Estimates, from a fitted model

Columns: ML-estimated band gap [electronvolts]; ML-estimated temperature of fusion [K]; ML-estimated static relative permittivity
Ag3SbSe3 1.61, 740, 28
CuGa0.9In0.1S2 [I-42d, #122] 2.34, 1400, 9
SrH5BrO3 5.89, 740, 7.5
Y4Zr(SeO)4 1.27, 2000, 21
BiSe3 0.72, 820, 31
Rb3CsSi3Se8 2.78, 880, 7.3
Cu0.91Ag1.09ZnSnSe4 1.00, 1100, 12
NiO3 1.17, 890, 9
Ca4Mg2Al2H4O7 5.13, 1700, 12
Ga2SiBaSe6 2.82, 1200, 13
Tl3Sb2Br8.9I0.1 2.41, 630, 25
Fe0.11Co0.89O 2.82, 1700, 15
MgSbSe2O 1.67, 1000, 23
CsIn7Se11 [Cmce] 1.79, 1200, 12
CaSe0.01S0.99 4.52, 2700, 10
SrHoCuS3 2.51, 1600, 13
RbBiAs2S6 1.79, 800, 23
Al0.29In0.71P 2.08, 1400, 12
BiAg2F5 3.50, 740, 15
Ho2Se3 2.01, 1900, 15
CuSnTe2 0.58, 800, 18
NaBeP 2.08, 1400, 11
Sr3Sn(SbSe4)2 0.92, 1100, 35
Rb3Sb1.9Bi0.1Cl9 2.76, 820, 13